formula & space group & functional & remark & result \\
\hline
CuIn$_{2}$Se$_{4}$ & I$\bar{4}$ & ML-r2SCAN & - & atomic volume 26.6 A^3/atom \\
SrY$_{5}$Mg$_{6}$CrPt & R$\bar{3}$m & ML-r2SCAN & probably metallic, and in good metals electrons carry most of the heat & amorphous limit of the lattice thermal conductivity 0.555 W/(m·K) \\